A fitted model's guesses for possibly hypothetical materials.

Within ML-r²SCAN, the (001) facet of FrMgSb [P4/nmm] is found to have an ionization potential (IP) of 1.90 eV.
The (01-12) facet of Li12N6U [R-3] was studied in ML-r²SCAN, where its ionization potential (IP) equals 2.84 eV.
The (001) facet of K2O7SrV2 [P42/mnm] was studied in ML-r2SCAN+U, where its ionization potential (IP) equals 5.03 eV.
Within ML-r²SCAN, the (110) facet of germanium arsenide (GeAs) [Cmc21] is found to have an ionization potential (IP) of 5.24 eV.